Estimates, from a fitted model

For each compound: ML-estimated C11 [GPa]; ML-estimated melting point [K]
Os0.97Ru0.03 = 734, 3214
Er3NbS7 = 114, 1775
cesium hexabromoselenate = 19.3, 899
Cs2KPtCl5 = 22.7, 831
Fe0.94Ni0.06 = 208, 1606
KCaF3 = 111, 1409
Al0.56Ge0.24Co6.32W0.88 = 287, 1503
Li0.08Nd0.92 [P63/mmc, #194] = 49.5, 1063
Ti0.63V0.37 = 145, 1618
HoCo2B2Al = 324, 1692
Nb0.32Mo0.68 = 353, 2572
Cd2Ge = 90, 711
GdC = 177, 2126
Fe0.86Ni0.14 [Fm-3m, #225] = 190, 1598
EuF6Sn = 46.9, 971
ZrCu3 = 182, 1299
Ca3ZnSb2S9 = 63, 1110
C5S7 = 16.5, 473
Y2Mg2Te5 = 67, 1503
K2CdFeCl7 = 33.6, 720
BaRh3Pb6BrF22 = 84, 969
KHBrCl = 24.9, 440
Sn0.8Ti0.2O2 = 291, 1868
Ag0.94Au0.06 = 133, 1179